Values estimated by a neural network for possibly hypothetical materials.

[ML-DFT (r2SCAN)] Sc5MgNi4 [P4/mmm], (001) surface plane: work function φ = 3.52 eV
[ML-DFT (r2SCAN)] fcc Al, isolated Sc solute atom: impurity solution energy relative to its pure element = -1.22 eV
[ML-DFT (r2SCAN)] NdGeO3 [Pnma] (remark: without LO-TO splitting): highest-frequency Γ mode without LO–TO splitting = 679 1/cm
[ML-r2SCAN with HSE06's shift] amorphous hafnium aluminum barium oxynitride (Hf0.57Al0.26Ba0.17O0.868N0.555) (remark: a learned potential made the glass; this method failed a lab check): estimated band gap energy by the Tauc method = 3.59 eV
[ML-DFT (r2SCAN)] Zr2W3Si4 [Pnma], (100) surface: ΔE_C* (r2SCAN) = 1.66 eV
[ML-HSE06+D3] AgBSe2 [I-42d]: estimated band gap = 2.60 eV
[ML-DFT (r2SCAN)] amorphous Hf83Al17 oxynitride with 33% N (remark: a learned potential made the glass): εs = 21.1
[ML-DFT (r2SCAN)] LuHf2TiRu4 [R-3m]: rigidity modulus = 98 GPa
[ML-r2SCAN, quasi-harmonic to first order] Cu5Si [P6_322]: direction-averaged linear expansion coefficient αL(300 K) computed with the r2SCAN functional = 17.0 ×10⁻⁶ K⁻¹
[ML-r2SCAN, quasi-harmonic to first order] Fe2Cu9P3S15 [Pnma]: direction-averaged linear expansion coefficient αL(300 K) computed with the r2SCAN functional = 11.8 ×10⁻⁶ K⁻¹
[ML-hybrid DFT (HSE06)] Cu3CdNi4As16O48 [C2]: ΔEf = -1.20 eV per atom
[ML-GW (G0W0 from r2SCAN)] ordered Sn0.25Ge0.25Si0.5 [I-42d]: estimated band gap = 1.12 eV